Learned estimates of DFT results for known or invented materials (not first-principles results)

With ML-r2SCAN+rVV10 with HSE06 band edges, we obtain for the N(Se) defect in barium monoselenide (space group Fm-3m, #225) (in the growth environment that most promotes this defect) (remark: further charges may be stable) a formation energy E_f of the defect with charge +2 for a Fermi level at the top of the valence band of 0.37 eV.

Calculations on WRh4Pt3 (space group I4/mmm) with ML-DFT (r2SCAN) yield a Drude plasma energy (maximum over directions) of 5.04 eV.

With ML-DFT (r2SCAN), we obtain for GaRu5Ta2 (space group Pbam, #55) an unscreened plasma energy (minimum over polarisation directions) of 2.83 eV.

Calculations on In5LiSe8 (space group P-42m, #111) with ML-r2SCAN+rVV10 yield an ab-plane hole mass of 0.88 m₀.

Calculations on Fe3Pd18Y5 (space group C2, #5) with ML-DFT (r2SCAN) yield a Drude plasma energy (maximum over directions) of 2.97 eV.

Calculations on the V(Cd)^0 defect in Cd2Cl3 (space group P-3m1, #164) with ML-r2SCAN+rVV10 yield a total magnetic moment change ΔM upon vacancy formation of -0.004 Bohr magnetons.

Calculations on C8H7CuBr3N4O4S (space group Cc, #9) with ML-r2SCAN+rVV10 yield a total magnetic moment per atom of 0.017 μB/atom.

With ML-r2SCAN+rVV10 and r2SCAN, we obtain for Ag2HfS4Sr (space group I222, #23) a maximum thickness-mode electromechanical coupling coefficient k_t² of 1.00 %.

Calculations on CdIrTh2 (space group Cmcm, #63) with ML-DFT (r2SCAN) yield a current spin polarisation P of 1 %.

With ML-DFT (r2SCAN), we obtain for LaLiRu (space group Pnma, #62) a μ_0M_s of 0.007 T.

With ML-DFT (r2SCAN), we obtain for Al4CaPd2Y (space group Amm2, #38) a hyperbolic bandwidth of 0.000 eV.

Calculations on AsLi7N4 (space group P42/nmc, #137) with ML-hybrid DFT (HSE06) yield an estimated band-gap energy (incl. SOC) of 4.00 eV.

Calculations on Ba3PdS2 (space group Immm, #71) (at 300 kelvin) with ML-r2SCAN+rVV10 yield a percent of lattice heat conduction due to interband phonon tunneling of 2.4.

With ML-DFT (r2SCAN), we obtain for Zr3Mn2Zn (space group P4/mmm) an interband imaginary permittivity ε″ at 1.5 eV of 21.9.

Calculations on CaInAlTe4 (space group P4/nbm) (at 300 K) with ML-r2SCAN+rVV10 yield a median heat-carrier MFP of 18.9 nm.

Calculations on Ca2Ga3Pt2Sn (space group Cm, #8) with ML-DFT (r2SCAN) yield a resistivity–mean free path product (ρλ) of 16.4 ×10⁻¹⁶ Ω m².

Calculations on CoNi2V (space group Amm2, #38) with ML-DFT (r2SCAN) yield a calculated density of 8.65 g cm⁻³.

Calculations on O16Se7TeY16 (space group C2, #5) with ML-DFT (r2SCAN) yield an estimated derivative of the smallest direct gap with respect to ln V of -0.60 eV.

Calculations on CdS0.8125Se0.1875/Cd0.875Mg0.125S0.8125Se0.1875 on InP(001) with ML-HSE06+SOC yield an estimated energy gap of Cd0.875Mg0.125S0.8125Se0.1875 of 2.14 eV.

With ML-DFT (r2SCAN), we obtain for Li3P11 (space group Cm, #8) a maximum effective transverse piezoelectric coefficient e_31,f of 0.253 C m⁻².

With ML-DFT (r2SCAN), we obtain for Mo5CoRu4 (space group P4/mmm) a ρλ along the worst axis of 20.0 ×10⁻¹⁶ Ω m².

With ML-r2SCAN+U, we obtain for BEuO6Te (space group P-31c, #163) a phonon contribution to the Helmholtz free energy (T = 298 K) of 63 meV/atom.

Calculations on F8WY2 (space group P-1, #2) with ML-r2SCAN+U yield a phonon contribution to the Helmholtz free energy (T = 600 K) of -92 meV/atom.

Calculations on Si2BP (space group P2221) with ML-DFT (r2SCAN) yield a V/N of 15.2 A^3/atom.